## orthorhombic Ag5SbS4(010)/trigonal strontium metaantimonate (10-11)
ML-r2SCAN+rVV10 results
remark: this method failed a lab check
work of separation: 0.71 J/m²

## cubic tantalum carbide (100)/rhombohedral MgPSe3(0001)
ML-r2SCAN+rVV10 results
remark: this method failed a lab check
work of separation: 0.56 J/m²

## cubic lithium sulfide (110)/cubic boron arsenide (110)
ML-r2SCAN+rVV10 results
remark: this method failed a lab check
work of separation: 0.85 J/m²

## cubic silicon(100)/orthorhombic barium magnesium fluoride (010)
ML-r2SCAN+rVV10 results
remark: this method failed a lab check
work of separation: 0.50 J/m²

## cubic iridium(110)/cubic barium zirconate (100)
ML-r2SCAN+rVV10 results
remark: this method failed a lab check
work of separation: 2.08 J/m²

## P63/mmc Co(10-11) on P63/mmc Zr(0001)
ML-r2SCAN+rVV10 results
remark: this method failed a lab check
work of separation: 4.50 J/m²

## hexagonal LaCu2(10-10)/cubic gallium antimonide (110)
ML-r2SCAN+rVV10 results
remark: this method failed a lab check
work of separation: 1.98 J/m²

## hexagonal Pm(0001)/fluorite-type nickel disilicide (111)
ML-r2SCAN+rVV10 results
remark: this method failed a lab check
work of separation: 3.11 J/m²

## tetragonal molybdenum dioxide (100)/tetragonal Zr3GeO8(001)
ML-r2SCAN+rVV10 results
remark: this method failed a lab check
work of separation: 1.94 J/m²

## cubic gallium antimonide (110)/cubic zirconium oxysulfide (110)
ML-r2SCAN+rVV10 results
remark: this method failed a lab check
work of separation: 0.68 J/m²

## cubic gallium arsenide (110)/tetragonal diiron boride (101)
ML-r2SCAN+rVV10 results
remark: this method failed a lab check
work of separation: 1.88 J/m²

## tetragonal tungsten disilicide (001)/rhombohedral ScAlCO(01-12)
ML-r2SCAN+rVV10 results
remark: this method failed a lab check
work of separation: 1.93 J/m²

## Pm-3m KZnF3(100) on Pa-3 SrN2O6(100)
ML-r2SCAN+rVV10 results
remark: this method failed a lab check
work of separation: 0.54 J/m²

## P4/mmm TiAlN2(110) [rock salt (100)] on P6/mmm YGe2(10-11)
ML-r2SCAN+rVV10 results
remark: this method failed a lab check
work of separation: 1.27 J/m²

## P4/mmm CuAu(001) on P6/mmm YCu5(10-10)
ML-r2SCAN+rVV10 results
remark: this method failed a lab check
work of separation: 3.41 J/m²

## orthorhombic silicon disulfide (010)/cubic silicon(100), fit 3
ML-r2SCAN+rVV10 results
remark: this method failed a lab check
work of separation: 0.27 J/m²